Task: estimate the ML-r²SCAN result for MgHg3O4 in R-3m (temperature: 300).
Answer: directionally averaged lattice thermal conductivity κ_l at room temperature for a monoisotopic composition (Peierls–Boltzmann equation, r2SCAN) 4.6 W/mK